Ba2GaSbS5 (Cmc21) by ML-r2SCAN meta-GGA → r2SCAN-calculated ε_inf 6.36
PdTe(10-10) (P63/mmc)/SnO(001) (P4/nmm) junction by ML-r2SCAN+rVV10 (remark: this method failed a lab check) → work of separation (WoS) 0.44 J m-2
amorphous As65La31Mg4 oxide by ML-r2SCAN meta-GGA (remark: a learned potential made the glass) → formation energy per atom -2.46 eV atom⁻¹
GeS(100) (Pnma)/B(01-12) (R-3m) heterojunction by ML-r2SCAN+rVV10 with HSE06 band edges → valence band offset E_v(GeS) − E_v(B) -0.61 eV
amorphous Si54Al25Y21 oxynitride with 18% N by ML-r2SCAN meta-GGA (remark: a learned potential made the glass) → formation energy per atom -2.78 eV atom⁻¹
CaSc2O4(100) (Pnma)/GeSe(100) (Pnma) heterojunction by ML-r2SCAN+rVV10 with HSE06 band edges → valence band offset E_v(CaSc2O4) − E_v(GeSe) -2.15 eV
CoNiPd4 (20-1) (C2/m, no. 12) by ML-r2SCAN meta-GGA → electron work function 4.76 eV
BiAuSe2 (0001) (P3121, no. 152) by an ML model of the study of adsorption in HSE06 (starting from r2SCAN+rVV10's structures) → DFT-HSE06 adsorption energy of atomic oxygen 2.11 eV
Hf8O2N (P-3m1, no. 164) by ML-r2SCAN meta-GGA → shear elastic modulus 88 GPa
CaSnO3(010) (Pnma)/W(110) (Im-3m) junction, coincidence cell 2 by ML-r2SCAN+rVV10 (remark: this method failed a lab check) → work of separation (WoS) 3.35 J m-2
Sr2Cu2ZrS5 (310) (C2/m, no. 12), from the bulk band edges by ML-HSE06 hybrid DFT → valence band maximum below the vacuum level 4.88 eV
chromium jarosite (KCr3(SO4)2(OH)6) by ML-r2SCAN+U → effective mass of electrons 3.6 mₑ